Properties predicted by machine learning for possibly hypothetical materials (not calculations).

Calculations on K₆NbTlAs₄ (potassium niobium thallium arsenide) (space group Pnma) with ML-r2SCAN+rVV10 yield a CBM effective mass of 2.06 m_0.
With ML-DD-RSH-CAM with spin-orbit coupling, we obtain for Ca₂SiO₄ (space group I-42d) a predicted band gap of 8.39 eV.
Calculations on SrN₄O₁₂ (space group P2₁) with ML-r2SCAN+U and HSE06 yield an ε(0) of 4.89.
With ML-r2SCAN on a learned potential's paths, we obtain for interstitial Se diffusion in K₅Tl(CO₃)Se₃ (space group P-1) (ion charge: 2, path: the easiest) a migration barrier Em of 0.42 eV.
With ML-r2SCAN with hybrid band edges, we obtain for amorphous Ta0.9Ga0.1O2.45 on monolayer MoS2 (remark: a learned potential made the glass; this method failed a lab check) a conduction band offset (Ta₀.₉Ga₀.₁O₂.₄₅ relative to MoS₂) of 1.13 eV.
Calculations on Sr₃In₂O₆ (strontium indium oxide) (space group R-3) with ML-DFT (r2SCAN) yield an elastic shear modulus of 45.6 GPa.
With ML-r2SCAN0, we obtain for CuIn₂O₄ (copper indium oxide) (space group Fd-3m) (remark: without LO-TO splitting) a top zone-centre optical mode of 624 cm^-1.
With ML-DFT (r2SCAN), we obtain for Rb4Se3As3 (space group Im-3) a r2SCAN electronic dielectric constant of 4.40.
Calculations on a dilute La impurity in Ta (space group Im-3m) with ML-DFT (r2SCAN) yield an E_sol relative to the pure solute element of 2.89 eV.
Calculations on monolayer TiS3 on Al(111) with ML-r2SCAN+rVV10 yield a Wad (unrelaxed) of 1.41 J/m2.
Calculations on NaLi₂ScP₂ (sodium lithium scandium phosphide) (space group P-3m1) with ML-DFT (r2SCAN) yield a CBM effective mass of 0.66 m_0.
With ML-r2SCAN+rVV10, we obtain for Ir(001) on Ru-ended RuSi(111) (caesium chloride structure) (remark: this method failed a lab check) a separation work of 4.73 J/m2.
With an ML model of a dielectric-dependent hybrid with spin–orbit coupling, we obtain for the interface of β-Ga₁.₅Al₀.₅O₃ with β-Al₀.₂₅In₀.₂₅Ga₁.₅O₃ on a (−201) β-Al₁.₂₅Ga₀.₇₅O₃ substrate (remark: this method failed a lab check) a conduction band offset (β-Al₀.₂₅In₀.₂₅Ga₁.₅O₃ relative to β-Al₀.₅Ga₁.₅O₃) of -0.33 eV.
Calculations on CeSbTe (space group P4/nmm) with ML-r2SCAN+rVV10 yield a bulk modulus K of 57 GPa.
Calculations on KAgSn (space group I4/mmm) with ML-hybrid DFT (HSE06) yield a predicted band gap of 0.00 eV.
Calculations on the (110) facet of Pd₃PtSe₄ (palladium platinum selenide) (space group P4/ncc) with ML-r2SCAN+rVV10 yield an ionization potential (IP) of 5.49 eV.